Estimates from a network trained on simulations for known or invented materials (not simulated directly):

ML-r²SCAN+rVV10 run on a-(ZnO)0.49(BaO)0.37(TiO2)0.14 (remark: a learned potential made the glass) finished: formation energy = -2.45 eV/atom
ML-r²SCAN+rVV10 run on amorphous Al86Hf14 oxynitride with 46% N (remark: a learned potential made the glass) finished: formation energy = -2.37 eV/atom
ML-r²SCAN+rVV10 run on amorphous Si82Mg15Al3 oxide (remark: a learned potential made the glass) finished: formation energy = -2.97 eV/atom
ML-r²SCAN+rVV10 run on a-Al54B22N24 (2.785 g/cm3) (remark: a learned potential made the glass) finished: formation energy = -0.39 eV/atom
ML-r²SCAN+rVV10 run on amorphous Si71B20Zr9 oxide (remark: a learned potential made the glass) finished: formation energy = -2.94 eV/atom
ML-r²SCAN+rVV10 run on a-Si19N21O3H57 (2.627 g/cm3) (remark: a learned potential made the glass) finished: formation energy = -0.44 eV/atom
ML-r²SCAN+rVV10 run on a-Hf0.81Ba0.14Al0.05O0.734N0.734 (remark: a learned potential made the glass) finished: formation energy = -2.63 eV/atom
ML-r²SCAN+rVV10 run on a-(ZrO2)0.675(La2O3)0.225(Ta2O5)0.099 (remark: a learned potential made the glass) finished: formation energy = -3.64 eV/atom
ML-r²SCAN+rVV10 run on a-Sn40In11Se49 (remark: a learned potential made the glass) finished: formation energy = -0.30 eV/atom
ML-r²SCAN+rVV10 run on a-Si13P6Se50S31 (remark: a learned potential made the glass) finished: formation energy = -0.19 eV/atom
ML-r²SCAN+rVV10 run on Te25.7Ti5.1La3O66.2 glass (remark: a learned potential made the glass) finished: formation energy = -1.64 eV/atom
ML-r2SCAN run on Co62Mo33Zr5 metallic glass (remark: a learned potential made the glass) finished: formation energy = 0.19 eV/atom
ML-r2SCAN run on Y67Cu33 metallic glass (remark: a learned potential made the glass) finished: formation energy = -0.06 eV/atom
ML-r²SCAN+rVV10 run on a-(Bi2O3)0.471(TiO2)0.529 (remark: a learned potential made the glass) finished: formation energy = -2.14 eV/atom
ML-r²SCAN+rVV10 run on a-(GeO2)0.54(TiO2)0.36(SiO2)0.1 (remark: a learned potential made the glass) finished: formation energy = -2.38 eV/atom
ML-r²SCAN+rVV10 run on a-Ge75Sb25 (at.%) (remark: a learned potential made the glass) finished: formation energy = 0.20 eV/atom
ML-r²SCAN+rVV10 run on a-Si0.51Nb0.39Ta0.1O1.633N0.408 (remark: a learned potential made the glass) finished: formation energy = -2.51 eV/atom
ML-r²SCAN+rVV10 run on a-(ZnO)0.46(SnO2)0.22(GeO2)0.2(HfO2)0.12 (remark: a learned potential made the glass) finished: formation energy = -1.96 eV/atom
ML-r²SCAN+rVV10 run on amorphous Ti41Nb32In27 oxide (remark: a learned potential made the glass) finished: formation energy = -2.84 eV/atom
ML-r2SCAN run on amorphous C39Ni37W15Ti9 (remark: a learned potential made the glass) finished: formation energy = 0.12 eV/atom
ML-r2SCAN run on Mo53Ti12B35 metallic glass (remark: a learned potential made the glass) finished: formation energy = -0.14 eV/atom
ML-r²SCAN+rVV10 run on a-(TiO2)0.43(ZrO2)0.39(BaO)0.18 (remark: a learned potential made the glass) finished: formation energy = -3.49 eV/atom
ML-r²SCAN+rVV10 run on Hf13.6Al12.1Sc8.1Si2.9O63.3 glass (remark: a learned potential made the glass) finished: formation energy = -3.53 eV/atom
ML-r²SCAN+rVV10 run on Si24.3Al5.6La3.9B1.4O64.9 glass (remark: a learned potential made the glass) finished: formation energy = -3.08 eV/atom
ML-r²SCAN+rVV10 run on amorphous H30C51Zn19 at 2.061 g/cm³ (remark: a learned potential made the glass) finished: formation energy = 0.23 eV/atom
ML-r2SCAN run on Co41Fe36Nb10B13 metallic glass (remark: a learned potential made the glass) finished: formation energy = 0.04 eV/atom
ML-r²SCAN+rVV10 run on a-Ge6Te67Se27 (remark: a learned potential made the glass) finished: formation energy = 0.08 eV/atom
ML-r2SCAN run on Ca75Fe16Mg9 metallic glass (remark: a learned potential made the glass) finished: formation energy = 0.12 eV/atom
ML-r²SCAN+rVV10 run on a-(Ta2O5)0.53(Y2O3)0.26(Nb2O5)0.21 (remark: a learned potential made the glass) finished: formation energy = -3.21 eV/atom
ML-r²SCAN+rVV10 run on amorphous Sn41In37W22 oxide (remark: a learned potential made the glass) finished: formation energy = -1.89 eV/atom
ML-r²SCAN+rVV10 run on amorphous As43In17Se40 (remark: a learned potential made the glass) finished: formation energy = -0.19 eV/atom
ML-r²SCAN+rVV10 run on a-(ZnO)0.72(Ga2O3)0.086(SnO2)0.137(Al2O3)0.057 (remark: a learned potential made the glass) finished: formation energy = -1.84 eV/atom